Estimates, from a fitted model

Each compound, then its ML-estimated elastic constant C12 [GPa]
PbMg0.5Nb0.5O3 | 84
rhombohedral Ce₀.₉Ho₀.₁ (space group R3̄m) | 15.4
KLiSe0.04S0.96O4 | 27.2
Nb₀.₇Mo₀.₃ | 146
Ta₁.₀₀₅₈Nb₀.₀₆₄₂S₂ | 54
C₀.₉₉₇₅Ge₀.₀₀₂₅ | 128
Cs7Ga4AuF22 | 17.6
cubic MnSiCu₂ (space group Fm3̄m) | 115
Mn0.32V0.68 | 128
V4Sn | 114
Ni₂O | 140
AlEuIO₅ | 62
Yb₂NaCl₇ | 11.4
Mg0.06Ba0.94O | 51
Ti₂Pr₂O₇ | 123
F | 3.57
Co₂Sr₃Si₃O₁₂ | 81
EuH₃ | 16.5
Ge₀.₈₅Si₀.₁₅ | 44.5
Pt₀.₆Rh₀.₄ | 216
Rh₀.₈Pt₀.₂P₃ | 93
Ti₀.₄₉V₀.₅₁ | 104
Rb₂Cs₃SeI₃Cl₆ | 8.3
Ni₂C | 201
Sr(HO)2 | 29.1
Al₃Co₀.₀₉Cu₁.₉₁ | 81
TlBaF₃ | 27.1
rhombohedral BiSb (space group R3m) | 25.4
TmFe2B2C | 130
VNbRe | 183
SnIn6O11 | 130
tetragonal Pt₂Ni₂ErC (space group I4/mmm) | 159